Machine-learned estimates follow: all values approximate what the named method would give, and none is a calculation or measurement. Some random noise has been added.

ML-estimated r2SCAN+rVV10 puts the relaxed work of separation (impurity left on the energetically preferred surface) for the Ru(0001)/quartz-type GeO2(0001) interface after the addition of 9.5 O atoms per square nanometre (remark: this method failed a lab check: a work of adhesion's change between two substrates) at 0.47 J/m2.
This section concerns Cu on the Ge sublattice with interstitial C as its nearest neighbour in SiGe, whose binding energy (separated minus paired, all defects neutral) in ML-estimated HSE06 is about 1.6 eV.
ML-estimated HSE06 | the Cu interstitial directly beside one vanadium atom in place of a host Ge atom in SiGe (F-43m) | binding energy (separated minus paired, all defects neutral) | about 2.2 eV
Property: interface segregation energy (lowest-energy interface site minus semiconductor bulk site); system: B occupying one Si site placed at the amorphous Ta0.7Ga0.3O2.2-on-Si(001) interface (remark: an idealized interface; a learned potential made the glass); ML-estimated r2SCAN value: about -0.17 eV.
